Estimated by a model fitted to DFT

Formula & Space group & System & Functional & Result \\
\hline
ceria (CeO2) & Fm-3m & Hf on Ce's site next to W on Ce's site & ML-HSE06 & stabilization energy of the pair in Hf_Ce(0) + W_Ce(+1) → Hf_Ce–W_Ce(+1) 0.26 eV \\
anatase TiO2 & I41/amd & complex of a single Al atom replacing Ti and a single Na atom replacing Ti at nearest-neighbour separation & surrogate HSE06 & binding energy (positive if they attract) (Al_Ti(-1) + Na_Ti(0) → Al_Ti–Na_Ti(-1)) 0.63 eV \\